rhombohedral BaZnSb2As2O8 (11-20) surface in R3m
functional: ML-r2SCAN+U
valence band maximum below the vacuum level: 5.87 eV

Ag2GeS3 in Cmc21, (011) surface
functional: ML-r2SCAN+rVV10
valence band maximum below the vacuum level: 5.90 eV

orthorhombic AgMgInS3 (011) surface in C2221
functional: ML-r2SCAN+rVV10
valence band maximum below the vacuum level: 6.12 eV

MnSiO4 in I41md, (100) surface
functional: ML-r2SCAN+U
valence band maximum below the vacuum level: 7.78 eV

trigonal Ag2InAlO4 (10-10) surface in P-3m1
functional: ML-r2SCAN meta-GGA
valence band maximum below the vacuum level: 5.48 eV

monoclinic KAsSeS (010) surface in Cc
functional: ML-r2SCAN+rVV10
valence band maximum below the vacuum level: 4.72 eV

HfO2 in Pbcn, (100) surface
functional: ML-r2SCAN meta-GGA
valence band maximum below the vacuum level: 7.48 eV

trigonal Sr4Ni3O9 (10-12) surface in P321
functional: ML-r2SCAN meta-GGA
valence band maximum below the vacuum level: 3.71 eV

tetragonal Ag2MgSiSe4 (001) surface in I-42m
functional: ML-r2SCAN meta-GGA
valence band maximum below the vacuum level: 5.19 eV

hexagonal YAlCO (10-10) surface in P63mc
functional: ML-r2SCAN+rVV10
valence band maximum below the vacuum level: 3.92 eV

trigonal PdP2O6 (0001) surface in P-31m
functional: ML-r2SCAN meta-GGA
valence band maximum below the vacuum level: 5.98 eV

monoclinic Sc2GeO5 (100) surface in C2/c
functional: ML-r2SCAN meta-GGA
valence band maximum below the vacuum level: 6.80 eV

tetragonal K3Ta(O2)4 (100) surface in I-42m
functional: ML-r2SCAN meta-GGA
valence band maximum below the vacuum level: 4.38 eV

triclinic Pd3Mg2O8 (100) surface in P-1
functional: ML-r2SCAN+U
valence band maximum below the vacuum level: 6.87 eV

Ge5P12Se5 in P21/m, (11-1) surface
functional: ML-r2SCAN+rVV10
valence band maximum below the vacuum level: 5.24 eV

orthorhombic KAgHfS3 (100) surface in Pnma
functional: ML-r2SCAN meta-GGA
valence band maximum below the vacuum level: 2.76 eV